Estimated by a model fitted to DFT

ditantalum silicide (101)/nickel monoaluminide (110) interface | ML-r2SCAN+rVV10 (remark: this method has passed no lab check, and failed one on pairs that react) | separation work: 3.62 J/m²
ruthenium(10-10) covered by Pd5B2(100) | ML-r2SCAN+rVV10 | ideal work of separation (W_sep): 4.16 J/m²
yttrium oxyfluoride (0001) covered by SrTiN2(001) | ML-r2SCAN+rVV10 | ideal work of separation (W_sep): 0.48 J/m²
Pd13Te3(111) covered by titanium digermanide (010) | ML-r2SCAN+rVV10 | ideal work of separation (W_sep): 3.1 J/m²
KDyS2(10-14) covered by trinickel diselenide (10-11) | ML-r2SCAN+rVV10 (remark: this method failed a lab check: work of separation) | ideal work of separation (W_sep): 0.91 J/m²
thorium monotelluride (100) covered by aluminum(110) | ML-r2SCAN+rVV10 | ideal work of separation (W_sep): 2.67 J/m²
P6/mmm YB2(11-20) on R-3c LaCuO3(01-12) | ML-r2SCAN+rVV10 | ideal work of separation (W_sep): 5.76 J/m²
P63/mmc VP(10-10) on I-42m V3S(110) | ML-r2SCAN+rVV10 | ideal work of separation (W_sep): 2.95 J/m²